- Ra$_2$SrAs$_2$ in Cc: ML-r2SCAN+rVV10 mass-specific isochoric heat capacity at 298 K 0.183 kJ/(kg K)
- CaGaWO6 in P-31c: ML-r2SCAN mass-specific isochoric heat capacity at 298 K 0.452 kJ/(kg K)
- FeSr$_3$O$_8$ in P6$_3$mc: ML-r2SCAN mass-specific isochoric heat capacity at 298 K 0.536 kJ/(kg K)
- ZnIn$_2$Te$_2$Se$_2$ in C2: ML-r2SCAN+rVV10 mass-specific isochoric heat capacity at 298 K 0.237 kJ/(kg K)
- Sr$_2$MgCoCO$_8$ in Pc: ML-r2SCAN+U mass-specific isochoric heat capacity at 298 K 0.586 kJ/(kg K)
- LiVO3 in Cmce: ML-r2SCAN mass-specific isochoric heat capacity at 298 K 0.859 kJ/(kg K)
- Cu2ZnSnTe2O2 in Fmm2: ML-r2SCAN+rVV10 mass-specific isochoric heat capacity at 298 K 0.306 kJ/(kg K)
- Mg8Au4B in Fd-3m: ML-r2SCAN mass-specific isochoric heat capacity at 298 K 0.300 kJ/(kg K)
- Ca2Mg4InBi9O22 in P-1: ML-r2SCAN mass-specific isochoric heat capacity at 298 K 0.312 kJ/(kg K)
- Ca$_2$P$_6$O$_{17}$ in P2$_1$: ML-r2SCAN mass-specific isochoric heat capacity at 298 K 0.716 kJ/(kg K)
- ScGa$_3$AsSe$_3$S$_3$ in R3m: ML-r2SCAN mass-specific isochoric heat capacity at 298 K 0.385 kJ/(kg K)
- CaGe in Cmcm: ML-r2SCAN mass-specific isochoric heat capacity at 298 K 0.424 kJ/(kg K)
- MgGaAlF$_6$ in P312: ML-r2SCAN mass-specific isochoric heat capacity at 298 K 0.772 kJ/(kg K)
- LaPtAs in P6$_3$/mmc: ML-r2SCAN mass-specific isochoric heat capacity at 298 K 0.178 kJ/(kg K)
- BaCo2Si3O10 in P21/m: ML-r2SCAN mass-specific isochoric heat capacity at 298 K 0.543 kJ/(kg K)
- Ag$_2$PdTe$_4$ in I$\bar{4}$2m: ML-r2SCAN+rVV10 mass-specific isochoric heat capacity at 298 K 0.205 kJ/(kg K)